Approximate values from a learned model for materials that may not exist (not first-principles results).

With ML-r²SCAN+rVV10 with HSE06 band edges, we obtain for the monolayer MoSe2/VTe2 interface (remark: this method failed a lab check) a barrier height ΦBn of 1.03 eV. Calculations on Ga at infinite dilution in iridium (Fm-3m, no. 225) with ML-r2SCAN yield a solution energy relative to the elemental solute of -0.46 eV.